Note: every value here is a machine-learned estimate of the named method's result; none was calculated or measured. Some random noise has been added.

The ML-HSE06 value of the neutral-state binding energy for monolayer MoSe2 containing Te at a site normally held by Se and the Zn adatom as nearest neighbours is 0.7 eV.
At the ML-r2SCAN level, the work of separation after relaxation for Si-ended V3Si(111) (A15 structure) coated with Ag(001), with C at 0.29 monolayer coverage at the boundary (remark: not checked against measurements) is about 1.59 J/m2.
In ML-HSE06, the defect-defect binding energy associated with vanadium substituting for Be next to a single Na interstitial in BeO (remark: all defects neutral) is about 0.7 eV.
The ML-HSE06 functional places the binding energy (neutral pair relative to its separate neutral parts, positive if bound) for a defect pair in SiGe, ordered as zinc blende (the real alloy is random) with a single Fe atom replacing Ge next to substitutional Y on the Ge site at 1.5 eV.
For a defect pair in rutile TiO2 with one H atom in place of a host O atom next to the Ti_i defect, the neutral-pair binding energy (positive when the pair is more stable than its separate neutral parts) at the ML-HSE06 level of theory is 0.6 eV.
Our ML-HSE06 estimate of the defect-defect binding energy for the nearest-neighbour pair of the Sb-on-Sn substitution and the C_O substitutional defect in rutile SnO2 (remark: all defects neutral) is 1.43 eV.
The value we adopt for the ML-r2SCAN+rVV10 relaxed adhesion energy (work per area to split the interface, minimized over which surface keeps the impurity) of a film of CoAl(110) on Mo-ended A15-type Mo3Si(001) with H at an areal density of 5.6 nm^-2 at the interface (remark: this method has passed no lab check, and failed one on pairs that react) is about 2.8 J/m².
Evaluating the minimum segregation energy (interface minus semiconductor interior, at the most favourable site) for Ga substituting for Ge at the boundary between Ge(001) and a film of amorphous Ho0.7Si0.3O1.41N0.16 (remark: an idealized interface; a learned potential made the glass) with ML-r2SCAN gives -0.2 eV.
Next is YB12 on Si(110) with one B atom in place of a host Si atom at the interface (remark: an idealized interface), where ML-r2SCAN puts the dopant segregation energy (best interface site relative to the semiconductor interior, negative if the interface is preferred) at -0.3 eV.
According to ML-HSE06, the defect-defect binding energy for a complex of an extra Ta atom on the monolayer and an added Ag atom on top of the layer at nearest-neighbour separation in monolayer MoS2 (remark: all defects neutral) equals about 0.82 eV.
In this work, the neutral complex binding energy for one Si atom in place of a host Al atom paired with N substituting for As at nearest-neighbour distance in AlAs at the ML-HSE06 level is about 0.3 eV.
Note that the ML-HSE06 pair binding energy (neutral charge states, negative if unbound) for the nearest-neighbour pair of the B_Ge substitutional defect and one vanadium atom in place of a host Ge atom in SiGe, ordered as zinc blende (the real alloy is random) is 0.6 eV.
The short answer is that the ML-r2SCAN interface segregation energy (referenced to the dopant inside the semiconductor, negative if the best interface site attracts it) for an interstitial Nb atom at the interface that Ge(110) forms with FeGe (remark: an idealized interface) is -3.9 eV.
Note that the ML-HSE06 neutral-pair binding energy (positive when the pair is more stable than its separate neutral parts) for one N atom in place of a host Si atom and one F atom in an interstitial position on neighbouring sites in SiGe (F-43m) is 1.75 eV.
Using ML-r2SCAN, we find that the work of separation (relaxed, with the impurity staying on whichever surface gives the lower energy) for the TiN(001)-on-Hf-ended SrHfO3(101) (orthorhombic perovskite structure) interface carrying 10.5 atoms/nm² of Cl (remark: not checked against measurements) is 0.5 J/m².
According to ML-HSE06, the pair binding energy (neutral charge states, negative if unbound) for a pair of adjacent defects in rutile TiO2 comprising interstitial F and one Be atom in place of a host Ti atom equals 1.0 eV.
